# Values estimated by a neural network for materials that may not exist (not first-principles results)

ML-r²SCAN+rVV10 predicts that Zn–Te–Se glass (14 at.% Zn, 73 at.% Te and 13 at.% Se) (remark: a learned potential made the glass) has a mean coordination number ⟨r⟩ of 3.
ML-r2SCAN gives hexagonal Zn$_{3}$Ti$_{5}$Hf$_{5}$Y$_{3}$ [P6$_{3}$22, hexagonal] a D(E$_{F}$) of 0.8 per eV per atom.
ML-r2SCAN predicts that trigonal Au$_{2}$Pd$_{2}$W [P$\bar{3}$m1, trigonal] has a Poisson ratio of 0.41.
ML-r2SCAN predicts that CaRh3GaW [Cmcm] has a reflectivity for light of wavelength 650 nm of 52 %.